Estimates for ideal, clean interfaces

Q: What does ML-predicted r2SCAN+rVV10 give for LiGa(100) [Fd3̄m] covered by LiZn(111) [Fd3̄m]?
A: The ideal work of separation (W_sep) is 1.5 J m⁻².

Q: What does ML-predicted r2SCAN+rVV10 give for HoMg(100) [Pm3̄m] covered by lanthanum monosulfide (100) [Fm3̄m]?
A: The ideal work of separation (W_sep) is 1.3 J m⁻².

Q: What does ML-predicted r2SCAN+rVV10 give for P4/mmm NbIr(101) on P6/mmm La10Si8O3(10-10)?
A: The ideal work of separation (W_sep) is 3.1 J m⁻².